# Output of a DFT surrogate (not first-principles results)

amorphous Al51Y32Si17 oxynitride with 31% N / ML-r²SCAN+rVV10 (remark: a learned potential made the glass) / formation energy: -2.76 eV/atom
Zr8Nb13Ge8CN14 (space group R-3m) / ML-r2SCAN / resistivity at 300 K: 63 μΩ cm
Ba2As2TeO9 (space group P-4) / ML-HSE06 / electronic permittivity: 3.21
SrHg(100) [Pm-3m]/Co2FeAl(100) [Fm-3m] stack / ML-r²SCAN+rVV10 (remark: this method failed a lab check) / work of separation: 2.38 J/m²